Machine-learning estimates for known or invented materials (not simulated directly).

formula  symmetry  system  theory  remark  result
SrPr3ZnC20N31  P-1  -  ML-r2SCANh  without LO-TO splitting  highest zone-center phonon 2399 cm⁻¹
OsTa on amorphous SiO2  -  -  ML-r2SCAN meta-GGA  a learned potential made the glass  unrelaxed work of separation 2.10 J/m²
Nb  P4132  single silicon impurity atom  ML-r2SCAN meta-GGA  -  heat of solution from its element -1.34 eV
NbMn4Ga  F-43m  (100)-oriented surface  ML-RPBE  -  adsorption energy of S by RPBE -2.59 eV
Bi12CaGa11O48  Cmmm  -  ML-HSE06 hybrid DFT  -  formation energy -1.19 eV per atom
melt-quenched amorphous P11S16Se73  -  -  ML-r2SCAN with HSE06's shift  a learned potential made the glass; this method failed a lab check  estimated Tauc gap 1.58 eV
melt-quenched amorphous Ga9Ge23Sb22Te46  -  -  ML-r2SCAN with HSE06's shift  a learned potential made the glass; this method failed a lab check  estimated Tauc gap 0.49 eV
HfTh2ZrTa4N12  P-4m2  -  ML-r2SCAN meta-GGA  -  hole mass 0.72 m_e
Be23Si5N22  Pm  -  ML-HSE06 hybrid DFT  -  estimated band gap 4.76 eV
TlGd3O6  P-1  Gd_Tl–Tl_Gd double antisite, charge: 0  ML-r2SCAN meta-GGA  -  energy to exchange two nearby atoms 0.54 eV
Rb2SnBr6  Fm-3m  -  ML-r2SCAN meta-GGA  -  electron effective mass 0.34 electron masses
La2MgTiO6  P21/c  (10-1)-oriented surface  ML-r2SCAN meta-GGA  -  ionization energy 6.04 eV
CsRb3Pd2I3BrCl4  P-1  -  ML-r2SCAN+rVV10  -  electron effective mass 1.15 electron masses
Sr2MgTi2O7  P21/c  -  ML-r2SCAN meta-GGA  -  hole mass 3.6 m_e
Np3Ta4TcO16  P63  -  ML-r2SCAN meta-GGA  -  bulk modulus 165 GPa
Ta2Ga2C  P63/mmc  neutral C vacancy, C-rich growth conditions  ML-r2SCAN meta-GGA  -  formation energy 1.97 eV
monolayer MoTe2/Nb (100) interface  -  -  ML-r2SCAN+rVV10  -  unrelaxed work of separation 1.92 J/m²
Ti3Au on Si(110)  -  -  ML-r2SCAN meta-GGA  -  interface energy 0.00 J/m²
InSbO3  R3m  -  ML-r2SCAN meta-GGA  -  electronic permittivity by r2SCAN 4.02
Y4AlSe2  Cmcm  (011)-oriented surface  ML-r2SCAN meta-GGA  -  surface energy 0.95 J/m²
a-In0.8Al0.2O1.09N0.27/InGaAs2 heterojunction  -  -  ML-r2SCAN with hybrid band edges  a learned potential made the glass; this method failed a lab check  electron barrier -0.16 eV
melt-quenched amorphous Y0.49Si0.43Al0.08O1.715  -  -  an ML model of a learned potential  -  density 3.88 g/cm³
OsTi2O3  P-3m1  (10-12)-oriented surface  an ML model of the study of adsorption in HSE06 (starting from r2SCAN's structures)  -  adsorption energy of H by HSE06 -0.90 eV
K3Zn5TeI3O15  P-1  -  ML-r2SCAN meta-GGA  -  hole mass 7.9 m_e
melt-quenched amorphous Al0.8La0.16Zr0.04O1.52  -  -  ML-r2SCAN meta-GGA  a learned potential made the glass  static dielectric constant 11.9
AlN  P42/mnm  Zn atom occupying an Al lattice site, at the defect's most favorable μ limit  ML-r2SCAN with HSE06 band edges  further charges may be stable  formation energy with Fermi level in mid gap 1.29 eV
Li2MgHgSeS3  Cm  -  ML-r2SCANh  -  formation energy -1.03 eV per atom
P-3m1 La2O3(01-11) on Fd-3m Gd2Ti2O7(100)  -  -  ML-r2SCAN+rVV10  this method failed a lab check  work of separation 1.53 J/m²
amorphous As40Sr34Y26 oxide  -  -  ML-HSE06 hybrid DFT  a learned potential made the glass  estimated gap with tail states 4.79 eV
W  Im-3m  single indium impurity atom  ML-r2SCAN meta-GGA  -  heat of solution from its element 1.98 eV
crystalline TaLa on amorphous HfO2 with 4.5 O/nm² between them  -  -  ML-r2SCAN meta-GGA  a learned potential made the glass; this method failed a lab check  effective work function 3.32 eV
RbMoAsOF8  C2/c  -  ML-HSE06 hybrid DFT  -  estimated band gap 4.27 eV